Estimates for ideal, clean interfaces

formula; theory; remark; W_sep [J/m²]
I4/mmm ZrAl3(001)/R-3m CuAlO2(01-12) interface; estimated r²SCAN+rVV10; this method failed a lab check: work of separation; 1.72
P4/mmm NbRu(110)/Fm-3m ZrC(100) interface; estimated r²SCAN+rVV10; -; 3.56
F-43m LuNiSb(100)/Pa-3 RuSe2(100) interface; estimated r²SCAN+rVV10; -; 2.13
P6_3/mmc NiAs(10-10)/Pmn2_1 Te2SO7(010) interface; estimated r²SCAN+rVV10; this method failed a lab check: work of separation; 0.11